Surrogate-model predictions

Crystal & Space group & System & Functional & Result \\
\hline
wurtzite GaN & - & (Sn$_{Ga}$–Cl$_{N}$) defect complex & surrogate DFT-HSE06 & association energy (positive = bound) for neutral pair from neutral constituents 0.42 eV \\
bixbyite In$_{2}$O$_{3}$ & Ia$\bar{3}$, cubic & (Zn$_{In}$–Li$_{In}$) defect complex & ML-estimated DFT-HSE06 & association energy (positive = bound) for Li$_{In}^{-}$ + Zn$_{In}^{-}$ -> (Li$_{In}$-Zn$_{In}$)$^{2-}$ 0.1 eV \\
corundum (Al$_{2}$O$_{3}$) & - & (Co$_{i}$–Hf$_{Al}$) defect complex & ML-DFT-HSE06 & association energy (positive = bound) for Hf$_{Al}^{+}$ + Co$_{i}^{2+}$ -> (Hf$_{Al}$-Co$_{i}$)$^{3+}$ -0.83 eV \\
monoclinic HfO$_{2}$ & P2$_{1}$/c, monoclinic & (Ni$_{i}$–Sn$_{Hf}$) defect complex & ML-estimated DFT-HSE06 & association energy (positive = bound) for Sn$_{Hf}^{2-}$ + Ni$_{i}^{-}$ -> (Sn$_{Hf}$-Ni$_{i}$)$^{3-}$ 0.27 eV \\